{"formula": "Fm-3m YN(100) on R-3m B6O(10-11)", "xc": "ML-r²SCAN+rVV10", "remark": "this method failed a lab check", "interfacial work of separation [J/m^2]": 1.88}
{"formula": "face-centered cubic Au (100)/anti-K2NiF4-type Ca4P2O (001)", "xc": "ML-r²SCAN+rVV10", "remark": "this method failed a lab check", "interfacial work of separation [J/m^2]": 1.54}
{"formula": "monoclinic Ta2O5 (111)/rhombohedral Bi3Se4 (0001)", "xc": "ML-r²SCAN+rVV10", "remark": "this method failed a lab check", "interfacial work of separation [J/m^2]": 0.39}
{"formula": "Pm-3m BaZrO3(100) on P-4m2 AlGaAs2(100) [zincblende (110)], fit 3", "xc": "ML-r²SCAN+rVV10", "remark": "this method failed a lab check", "interfacial work of separation [J/m^2]": 0.99}
{"formula": "P63/mmc WS2(0001) on R-3m BaTiF6(01-12)", "xc": "ML-r²SCAN+rVV10", "remark": "this method failed a lab check", "interfacial work of separation [J/m^2]": 0.23}
{"formula": "tetragonal PtS (101)/cubic Ge (111)", "xc": "ML-r²SCAN+rVV10", "remark": "this method failed a lab check", "interfacial work of separation [J/m^2]": 1.69}
{"formula": "hexagonal Hf3Al3C5 (0001)/orthorhombic SrSn (001)", "xc": "ML-r²SCAN+rVV10", "remark": "this method failed a lab check", "interfacial work of separation [J/m^2]": 1.51}
{"formula": "pyrite-type PdSb2 (110)/face-centered cubic Pd (100)", "xc": "ML-r²SCAN+rVV10", "remark": "this method failed a lab check", "interfacial work of separation [J/m^2]": 3.10}